Machine-learning estimates, not calculations

La₂SiO₅(−101) (X1 oxyorthosilicate type)–Cd(0001) interface by surrogate r2SCAN+rVV10 (remark: this method failed a lab check: a work of adhesion's change between two substrates) => work of separation 0.54 J/m^2